Surrogate-model predictions

C (space group Fd-3m), N at a site normally held by C directly beside F on the C sublattice by ML-HSE06 → fixed-charge binding energy (q = +1) 3.16 eV
monoclinic HfO2 (space group P21/c), La_Hf-F_i pair by ML-HSE06 → binding energy evaluated at mid-gap 0.43 eV
4H-SiC, complex of substitutional Ga on the C site and P at a site normally held by Si at nearest-neighbour separation by ML-estimated HSE06 → energy released by the reaction Ga_C(+1) + P_Si(+1) → Ga_C–P_Si(+2) 0.34 eV
sapphire (Al2O3), Na_Al substitution paired with an extra, interstitial N atom by surrogate HSE06 → binding energy of the complex formed via Na_Al(-2) + N_i(0) → Na_Al–N_i(-2) 0.37 eV